Q: What does ML-DFT (r2SCAN) give for PdNi2MgN (space group P4/mmm, tetragonal)?
A: The formation energy is -0.3 eV atom⁻¹.

Task: estimate the ML-DFT (PBEsol) result for ZnTi6Sb (space group Pm-3, cubic).
Answer: formation energy -0.3 eV atom⁻¹

Q: What does ML-DFT (r2SCAN) give for ordered TiRu4Sn0.5Si2.5 (space group P4/mmm, tetragonal)?
A: The formation energy is -0.7 eV atom⁻¹.

Task: estimate the ML-DFT (r2SCAN) result for Ga2ZnSr (space group Cmcm, orthorhombic).
Answer: formation energy -0.4 eV atom⁻¹

Task: estimate the ML-DFT (r2SCAN) result for MnZn2Te2RuO11 (space group P-1, triclinic).
Answer: formation energy -1.3 eV atom⁻¹

Task: estimate the ML-DFT (r2SCAN) result for Ni4Zn7Nb7Hf (space group P-3m1, trigonal).
Answer: formation energy -0.2 eV atom⁻¹

Q: What does ML-hybrid DFT (HSE06) give for AlSi7C7As (space group R3m, rhombohedral)?
A: The formation energy is -0.3 eV atom⁻¹.

Q: What does ML-DFT (PBEsol) give for Al10MgCa4C10 (space group C2/m, monoclinic)?
A: The formation energy is -0.2 eV atom⁻¹.

Q: What does ML-r2SCAN+rVV10 give for Ni4MnTe4 (space group I-42m)?
A: The formation energy is -0.2 eV atom⁻¹.

Task: estimate the ML-DFT (r2SCAN) result for Ru3Ni3Co6InMn (space group Pmmn, orthorhombic).
Answer: formation energy 0.0 eV atom⁻¹

Q: What does ML-DFT (r2SCAN) give for Nb3AsP3Rh7Au (space group I4/mmm, tetragonal)?
A: The formation energy is -0.7 eV atom⁻¹.

Task: estimate the ML-DFT (r2SCAN) result for Mg2Rh3La5 (space group I213, cubic).
Answer: formation energy -0.6 eV atom⁻¹